Properties predicted by machine learning for possibly hypothetical materials (not simulated directly)

Within ML-r2SCAN, Co₂GaTh in Fm3̄m is found to have a volume dependence of the magnetic moment, ∂ln m/∂ln V of 1.94. Within ML-r2SCAN+U, Na2TlCrF4 in Pm-3m is found to have a volume dependence of the magnetic moment, ∂ln m/∂ln V of 0.06. Within ML-r2SCAN, In₄V₂Zr in R3̄m is found to have a volume dependence of the magnetic moment, ∂ln m/∂ln V of 1.61. As₃Co₉HfIr₃N in Pm3̄m was studied in ML-r2SCAN, where its volume dependence of the magnetic moment, ∂ln m/∂ln V equals 1.13. Al₆Sb₂V in P6̄2m was studied in ML-r2SCAN, where its volume dependence of the magnetic moment, ∂ln m/∂ln V equals 2.90. CaCrLiTe₃ in P2₁/m was studied in ML-r2SCAN+rVV10, where its volume dependence of the magnetic moment, ∂ln m/∂ln V equals 0.36. Within ML-r2SCAN, Cu₁₁Ga₁₀YZnZr in P31m is found to have a volume dependence of the magnetic moment, ∂ln m/∂ln V of 0.92. Within ML-r2SCAN, Cr₃Si₂Ta in P6/mmm is found to have a volume dependence of the magnetic moment, ∂ln m/∂ln V of 7.93. Au₂Co₂O₇Sr in R3 was studied in ML-r2SCAN+U, where its volume dependence of the magnetic moment, ∂ln m/∂ln V equals 0.35. Sr4Ca2NiAg4 in R-3m was studied in ML-r2SCAN, where its volume dependence of the magnetic moment, ∂ln m/∂ln V equals 1.96. Within ML-r2SCAN+U, Mn₉O₄₇PRh₇V₇ in Imm2 is found to have a volume dependence of the magnetic moment, ∂ln m/∂ln V of 0.52. Cd₁₈In₃MoScV₂ in P3m1 was studied in ML-r2SCAN, where its volume dependence of the magnetic moment, ∂ln m/∂ln V equals 0.78. Within ML-r2SCAN, Cr3Ni2Sb4 in Fm-3m is found to have a volume dependence of the magnetic moment, ∂ln m/∂ln V of 0.74. Hf4Mg6ZnCo in F-43m was studied in ML-r2SCAN, where its volume dependence of the magnetic moment, ∂ln m/∂ln V equals 3.46. Within ML-r2SCAN, Al₂CuIr₂Mg₂Si in P4̄m2 is found to have a volume dependence of the magnetic moment, ∂ln m/∂ln V of 2.04. CaCoInPd in F4̄3m was studied in ML-r2SCAN, where its volume dependence of the magnetic moment, ∂ln m/∂ln V equals 0.65. Fe₅Ga₃Sb₅ in Pn3̄m was studied in ML-r2SCAN, where its volume dependence of the magnetic moment, ∂ln m/∂ln V equals 1.35. Within ML-r2SCAN, Cr₃NTa₃ in Fd3̄m is found to have a volume dependence of the magnetic moment, ∂ln m/∂ln V of 9.48. Within ML-r2SCAN+U, As₆Mn₃Ni₂O₂₄Ti in P1 is found to have a volume dependence of the magnetic moment, ∂ln m/∂ln V of 0.18. Within ML-r2SCAN, C₃Cr₂Ta₂ in C2/m is found to have a volume dependence of the magnetic moment, ∂ln m/∂ln V of 3.33. Al2V4Ga2O11 in P41212 was studied in ML-r2SCAN+U, where its volume dependence of the magnetic moment, ∂ln m/∂ln V equals 0.34. Fe₄Mg₉Mo₆Sb₂Sc₃ in P3̄m1 was studied in ML-r2SCAN, where its volume dependence of the magnetic moment, ∂ln m/∂ln V equals 1.07. Within ML-r2SCAN+U, AlMoO₆Sr₂ in I4/mmm is found to have a volume dependence of the magnetic moment, ∂ln m/∂ln V of 0.44. Ba₂In₁₆Mo₃Pt₃Zr₁₂ in I4/mmm was studied in ML-r2SCAN, where its volume dependence of the magnetic moment, ∂ln m/∂ln V equals 3.53.